Values estimated by a neural network for known or invented materials (not first-principles results):

| Compound | Space group | Method | Estimated minimum direct energy gap [eV] |
|---|---|---|---|
| Ca2Al2O5 | C2/c | ML-r²SCAN | 4.54 |